Values estimated by a neural network for materials that may not exist (not calculations)

[ML-r2SCAN] BaCaPdF6 (space group Cm): energy-harvesting figure of merit FOM_max = 0.80 GPa
[ML-r2SCAN] SrCaZnN2 (space group I4mm): energy-harvesting figure of merit FOM_max = 1.28 GPa